Estimated by a model fitted to DFT

Calculations on Ti(10-10) (P6_3/mmc) on RbCaF3(100) (Pm-3m) with surrogate r2SCAN+rVV10 (remark: this method failed a lab check: work of separation) yield an ideal work of separation of 1.45 J m-2.
With surrogate r2SCAN+rVV10, we obtain for Im-3m Mo(110) on Pnma YF3(010) (remark: this method failed a lab check: work of separation) an ideal work of separation of 0.73 J m-2.
Calculations on P63/mmc Ti(0001) on P63/m Nb3Te4(10-10) with surrogate r2SCAN+rVV10 yield an ideal work of separation of 2.5 J m-2.
Calculations on a Ce(001) coating on MgO(001) with surrogate r2SCAN+rVV10 (remark: this method failed a lab check: a work of adhesion's change between two substrates) yield an ideal work of separation of 0.77 J m-2.
Calculations on CdTe(110) (F-43m) on BaS(100) (Fm-3m) with surrogate r2SCAN+rVV10 yield an ideal work of separation of 0.43 J m-2.
With surrogate r2SCAN+rVV10, we obtain for LuIr2(110) (Fd-3m) on TiIr3(110) (Pm-3m) an ideal work of separation of 5.64 J m-2.
With surrogate r2SCAN+rVV10, we obtain for PdAs2(110) (Pa-3) on TiNiSn(100) (F-43m) (remark: this method failed a lab check: work of separation) an ideal work of separation of 2.25 J m-2.
With surrogate r2SCAN+rVV10, we obtain for P4/mmm Sr2Nb5O9(001) on Fm-3m LuS(100) an ideal work of separation of 1.68 J m-2.
Calculations on SrSe(100) (Fm-3m) on ThSe2(100) (Pnma) with surrogate r2SCAN+rVV10 yield an ideal work of separation of 0.3 J m-2.
With surrogate r2SCAN+rVV10, we obtain for LiRhO2(10-14) (R-3m) on AlAs(110) (F-43m) an ideal work of separation of 2.06 J m-2.
With surrogate r2SCAN+rVV10, we obtain for TaMoN(001) (P4/nmm) on Tm(10-10) (P6_3/mmc) an ideal work of separation of 2.51 J m-2.
With surrogate r2SCAN+rVV10, we obtain for Nd(0001) (P6_3/mmc) on RuAl(110) (Pm-3m) an ideal work of separation of 3.41 J m-2.
With surrogate r2SCAN+rVV10, we obtain for Y5Ge3(0001) (P6_3/mcm) on RbTbSe2(0001) (R-3m) (remark: this method failed a lab check: work of separation) an ideal work of separation of 0.74 J m-2.
Calculations on I4/mcm Ir3Si(110) on P63/mmc Mg(0001) with surrogate r2SCAN+rVV10 yield an ideal work of separation of 4.11 J m-2.
Calculations on HfH2(101) (I4/mmm) on In(101) (I4/mmm) with surrogate r2SCAN+rVV10 yield an ideal work of separation of 1.93 J m-2.
Calculations on SnO(001) (P4/nmm) on K3AuO(110) (Pm-3m) with surrogate r2SCAN+rVV10 yield an ideal work of separation of 0.26 J m-2.
Calculations on Pmmn Cu3Al(100) on Pnma Ni3B(001) with surrogate r2SCAN+rVV10 yield an ideal work of separation of 3.9 J m-2.
With surrogate r2SCAN+rVV10, we obtain for Cd(10-10) (P6_3/mmc) on InBO3(10-11) (R-3c) (remark: this method failed a lab check: work of separation) an ideal work of separation of 0.89 J m-2.
Calculations on a Co(0001) coating on LiGaO2(100) with surrogate r2SCAN+rVV10 (remark: this method failed a lab check: a work of adhesion's change between two substrates) yield an ideal work of separation of 1.81 J m-2.
Calculations on Rb2PtC2(10-10) (P-3m1) on Rb2S3(010) (Cmc2_1) with surrogate r2SCAN+rVV10 yield an ideal work of separation of 0.5 J m-2.
With surrogate r2SCAN+rVV10, we obtain for CsBr(100) (Pm-3m) on SrZrO3(010) (Pnma) an ideal work of separation of 0.42 J m-2.
With surrogate r2SCAN+rVV10, we obtain for MgGeAs2(110) (I-42d) on KCuO2(010) (Cmcm) an ideal work of separation of 0.24 J m-2.
With surrogate r2SCAN+rVV10, we obtain for P3221 SiO2(10-10) on P-3m1 MgI2(0001) an ideal work of separation of 0.25 J m-2.
Calculations on Ni3S2(21-31) (R32) on LaCuOS(101) (P4/nmm) with surrogate r2SCAN+rVV10 (remark: this method failed a lab check: work of separation) yield an ideal work of separation of 1.11 J m-2.